# Estimates from a network trained on simulations for real and hypothetical materials (not first-principles results)

Calculations on CsLuSe4 in P4/nbm with ML-r²SCAN+rVV10 shifted to the HSE06 gap yield an ideal PCE at 0.5 μm absorber thickness (direct transitions only) of 5 %.
With ML-HSE06 hybrid DFT, we obtain for H$_{\mathrm{i}}$ in Cs$_2$Cd$_3$S$_4$ in Ibam, orthorhombic (remark: further charges may be stable) a (0/1+) CTL below the CBM of 0.6 eV.
With ML-r²SCAN+U and HSE06, we obtain for In$_2$Zn$_3$O$_8$ in P6$_3$, hexagonal a maximum energy harvesting figure of merit of 2.8 GPa.
With ML-r2SCAN meta-GGA, we obtain for EuHBr in P4/nmm, tetragonal a specific heat c$_v$ at 298 K of 0.24 J/(g K).
With ML-r2SCAN meta-GGA, we obtain for MgTi2Au9 in P4/mmm a fraction of incident sunlight absorbed by an opaque specimen of 40 %.
Calculations on ScNbO$_4$(110) (P2/c) grown on AuI(001) (P4$_2$/ncm), lattice match 2 with ML-r²SCAN+rVV10 yield an interface dipole Δ of 0.1 eV.
With ML-r2SCAN meta-GGA, we obtain for Mg$_5$ScGe$_4$ in P$\bar{1}$, triclinic a lowest plasmon energy ħω_pl of 15 eV.
Calculations on Ni$_4$Cu$_2$In in R$\bar{3}$m, rhombohedral with ML-r2SCAN meta-GGA yield a C44 of 52 GPa.
With ML-r2SCAN meta-GGA, we obtain for LaCrSb3 in Pbcm a reflectance at a wavelength of 650 nm of 50 %.
With ML-r2SCAN meta-GGA, we obtain for Ti6PtGa in Pm-3 an ε$_2$ at 2 eV excluding the intraband (Drude) term of 23.
Calculations on Ba$_2$La$_4$SiS$_{10}$ in C2/m, monoclinic with ML-HSE06 hybrid DFT yield an optical anisotropy Δn of 0.02.
With ML-r2SCAN meta-GGA, we obtain for Zr$_6$PtIr$_5$ in Immm, orthorhombic a lowest Drude plasma frequency of 4.2 eV.